Output of a DFT surrogate for known or invented materials:

We ran an ML model of the study of a defect (r²SCAN, against HSE06's band edges) on a native selenium interstitial in cubic SnSe2 in Fd-3m (remark: further charges may be stable) and found that its defect's formation energy in mid-gap, under the growth that favours it is 0.97 eV.
When rhombohedral Ca3MoO6 in R3 is calculated with ML-r²SCAN+rVV10, the estimated band gap is 3.07 eV.
When amorphous Si95Cu5 oxide is calculated with ML-r²SCAN+rVV10 (remark: a learned potential made the glass), the density is 2.29 g/cm³.
When the interface between divanadium hydride and AlGaAs2 (001) is calculated with ML-r2SCAN, the interface energy is 0.91 J/m².